| Crystal | Space group | Theory | Result |
|---|---|---|---|
| F-43m SiC(110) on C2/m HgCdO2(11-1) | - | ML-r²SCAN+rVV10 with HSE06 band edges | valence offset (film less substrate) 0.52 eV |
| LiTi9Pd6S20 | P-42m, No. 111 | ML-r2SCAN | bulk modulus 80 GPa |